Surrogate-model predictions (not simulated directly).

According to ML-r2SCAN + spin-orbit coupling, Ge2Nb2O7 (space group Amm2) has a spin splitting ΔCB of 0 meV. At the ML-r2SCAN + spin-orbit coupling level, Mg3(SeO3)2I2 (space group C2/c) shows a spin splitting ΔCB of 0 meV.